Estimates, from a fitted model

Columns: ML-estimated highest phonon frequency [THz]; ML-estimated Young modulus [GPa]; ML-estimated Debye temperature [K]
HfFe4Sb12: 7.72, 141, 304
RuMg$_{2}$H$_{6}$: 58.9, 133, 588
Ga$_{1.95}$Cu$_{0.27}$S$_{2.73}$: 12.1, 70, 305